ML-r2SCAN+rVV10 predicts that RbRh14Te2 in P4/mmm has an enthalpy of formation of -0.06 eV/atom. ML-r2SCANh gives K3Li2NaO6 in P6_3/mmc an enthalpy of formation of -1.25 eV/atom. ML-DFT-HSE06 gives GeMnNi2O6 in Amm2 an enthalpy of formation of -1.55 eV/atom. ML-DFT-r2SCAN predicts that GaOTi in F-43m has an enthalpy of formation of -1.67 eV/atom. ML-DFT-r2SCAN predicts that HfNNbSe in P-3m1 has an enthalpy of formation of -1.30 eV/atom. ML-r2SCANh gives BrClH2O2Pb2 in Cm an enthalpy of formation of -1.23 eV/atom. ML-HSE06+D3 predicts that BaCaF7V in P2_1/c has an enthalpy of formation of -3.79 eV/atom. ML-DFT-r2SCAN gives YBiMg2O6 in R3 an enthalpy of formation of -2.49 eV/atom. ML-DFT-r2SCAN predicts that Al2K4Pd2Se10Zn3 in P-42m has an enthalpy of formation of -1.01 eV/atom. ML-DFT-HSE06 predicts that CaBiHgNbO6 in Pc has an enthalpy of formation of -1.96 eV/atom. ML-DFT-r2SCAN predicts that TiCoCuIn in F-43m has an enthalpy of formation of -0.15 eV/atom. ML-HSEsol gives AlRbS4Zn2 in Ima2 an enthalpy of formation of -1.16 eV/atom.